Calculated results with some random noise added

{"compound": "α-GaN", "system": "Sc_Ga–Mn_Ga complex", "method": "approximate hybrid DFT (HSE06)", "pair binding energy (Mn_Ga (q = -1) + Sc_Ga (q = 0) ⇌ (Mn_Ga-Sc_Ga) (q = -1), positive means attraction) [eV]": -0.14}